Right, the ML-estimated surface electron affinity of the cesium sodium phosphide CsNa₂P is 1.76 eV.